ML estimates for possibly hypothetical materials:

[ML-r²SCAN+rVV10] C6H9N7O3 (space group P-1): enthalpy of formation = -0.23 eV atom⁻¹
[an ML model of a learned potential] amorphous Si0.36Mg0.28Y0.26Ti0.1O1.59: mass density (ρ) = 3.52 g/cm3
[ML-r²SCAN with HSE06 band edges] Ba3NH3 (space group P2_1/m, no. 11), hydrogen interstitial (remark: further charges may be stable): (0/−) acceptor level above the valence band = 1.85 eV
[ML-r²SCAN+rVV10] hexagonal aluminum diboride (0001) on top of cubic boron phosphide (111)B, coincidence cell 2 (remark: this method failed a lab check): work of interfacial separation = 2.44 J m⁻²